Surrogate-model predictions

Calculations on the complex formed by a substitutional zirconium impurity at the gallium site and the cobalt interstitial (Zr_Ga–Co_i) in zincblende gallium monophosphide (space group F-43m, #216) with surrogate HSE (remark: shallow levels aren't counted) yield a (2+/1+) defect level below the bottom of the conduction band of 0.94 eV. Calculations on Mn on Al's site next to Nb on Al's site in wurtzite AlN (space group P63mc) with surrogate HSE yield a binding energy of the complex (energy cost of separating the pair) for Mn_Al′ + Nb_Al• → (Mn_Al-Nb_Al)× of 0.99 eV. Calculations on oxygen hopping between interstitial positions in carborundum (SiC) (space group P6_3mc, #186) (4H, charge state +2) with ML-predicted HSE yield a migration barrier of 3.25 eV. With estimated HSE, we obtain for the complex formed by a gallium interstitial and the lithium interstitial (Ga_i–Li_i) in wurtzite gallium mononitride (space group P6_3mc, #186) a binding energy of the complex (energy cost of separating the pair) for Ga_i••• + Li_i• → (Ga_i-Li_i)•••• of -1.02 eV. With surrogate HSE, we obtain for Sb on Ga's site next to interstitial H in zinc-blende GaAs (space group F-43m) a binding energy of the complex (energy cost of separating the pair) for Sb_Ga•• + H_i• → (Sb_Ga-H_i)••• of -0.64 eV. With ML-HSE, we obtain for the complex formed by the carbon interstitial and the chromium interstitial (C_i–Cr_i) in fluorite calcium difluoride a binding energy of the complex (energy cost of separating the pair) for C_i′ + Cr_i′ → (C_i-Cr_i)′′ of 0.3 eV. Calculations on the complex formed by a substitutional phosphorus impurity at the hafnium site and a substitutional yttrium impurity at the hafnium site (P_Hf–Y_Hf) in hafnium dioxide (HfO2) (space group Pca2_1, #29) with estimated HSE yield a binding energy of the complex (energy cost of separating the pair) for P_Hf• + Y_Hf× → (P_Hf-Y_Hf)• of 0.56 eV. With ML-r²SCAN, we obtain for palladium hopping between interstitial positions in boron nitride (BN) (space group F-43m, #216) (zinc-blende, charge state 0) a migration barrier of 1.11 eV. With ML-estimated HSE, we obtain for the complex formed by a substitutional sulfur dopant and the beryllium interstitial (S_C–Be_i) in carbon (C) (space group Fd-3m, #227) a binding energy of the complex (energy cost of separating the pair) for S_C•• + Be_i• → (S_C-Be_i)••• of -2.27 eV. Calculations on diffusion of the Br_O-V_O complex in zirconium(IV) silicate (ZrSiO4) (space group I4_1/amd, #141) (zircon-type, charge state +3) with ML-estimated r²SCAN yield a migration barrier of 2.9 eV. Calculations on the complex formed by a substitutional silver dopant and the nitrogen interstitial (Ag_Si–N_i) in diamond cubic elemental silicon (space group Fd-3m, #227) with estimated HSE (remark: shallow levels aren't counted) yield a (0/1−) defect level above the top of the valence band of 0.78 eV. With surrogate HSE, we obtain for Fe on Al's site next to Ga on Al's site in alpha-Al2O3 (space group R-3c) a binding energy of the complex (energy cost of separating the pair) for Fe_Al′′ + Ga_Al′′ → (Fe_Al-Ga_Al)′′′′ of -0.99 eV. With ML-predicted HSE, we obtain for the complex formed by a substitutional arsenic impurity at the magnesium site and the hydrogen interstitial (As_Mg–H_i) in rocksalt magnesium monoxide (remark: shallow levels aren't counted) a (4+/3+) defect level above the top of the valence band of 1.62 eV. With ML-HSE, we obtain for the complex formed by a substitutional lithium impurity at the tin site and a substitutional scandium impurity at the tin site (Li_Sn–Sc_Sn) in alpha-tin(II) oxide (remark: shallow levels aren't counted) a (0/2−) defect level below the bottom of the conduction band of 0.06 eV. Calculations on As on N's site next to interstitial H in Si2N2O (space group Cmc21) with surrogate HSE yield a binding energy of the complex (energy cost of separating the pair) for As_N• + H_i• → (As_N-H_i)•• of -0.63 eV. With estimated HSE, we obtain for the complex formed by a substitutional tungsten impurity at the titanium site and a substitutional yttrium impurity at the titanium site (W_Ti–Y_Ti) in tetragonal strontium titanium oxide a binding energy of the complex (energy cost of separating the pair) for neutral pair from neutral constituents of 2.92 eV. Calculations on Mo on Ga's site next to interstitial Ga in β-Ga2O3 (space group C2/m) with ML-estimated HSE (remark: shallow levels aren't counted) yield a (3+/2+) defect level above the top of the valence band of 3.36 eV. With ML-predicted HSE, we obtain for the complex formed by a substitutional beryllium impurity at the hafnium site and a substitutional magnesium impurity at the hafnium site (Be_Hf–Mg_Hf) in zircon-type hafnium(IV) silicate (remark: shallow levels aren't counted) a (0/1−) defect level above the top of the valence band of 1.12 eV. With ML-estimated r²SCAN, we obtain for B migration by the interstitial mechanism in HfZrO4 (space group Pc) (ordered ferroelectric, charge +1) a migration barrier of 1.13 eV. Calculations on the complex formed by a substitutional molybdenum impurity at the zirconium site and the beryllium interstitial (Mo_Zr–Be_i) in baddeleyite (zirconium oxide) with ML-estimated HSE yield a binding energy of the complex (energy cost of separating the pair) for Mo_Zr• + Be_i•• → (Mo_Zr-Be_i)••• of -0.22 eV. With ML-r²SCAN, we obtain for Co migration by the vacancy mechanism in Ge (space group Fd-3m) (diamond-cubic, on Ge's site, paired with a vacancy of Ge, charge +1) a migration barrier of 1.14 eV. With ML-estimated r²SCAN, we obtain for Ta migration by the vacancy mechanism in Au (space group Fm-3m) (fcc, on Au's site, paired with a vacancy of Au) a migration barrier of 1.05 eV. Calculations on F on O's site next to O on Zn's site in wurtzite ZnO (space group P63mc) with ML-HSE (remark: shallow levels aren't counted) yield a (0/1−) defect level above the top of the valence band of 1.8 eV. With surrogate HSE, we obtain for the complex formed by a substitutional beryllium impurity at the indium site and a substitutional sodium impurity at the indium site (Be_In–Na_In) in bixbyite indium sesquioxide (space group Ia-3, #206) a binding energy of the complex (energy cost of separating the pair) for Be_In• + Na_In× → (Be_In-Na_In)• of 1.5 eV.